Estimates from a network trained on simulations for materials that may not exist:

Calculations on I on Te's site in Zn2Te3O8 (C2/c) (in the growth that favours it most) with ML-r²SCAN with HSE06 band edges (remark: further charges may be stable) yield a formation energy at the VBM for charge state +1 of -1.05 eV.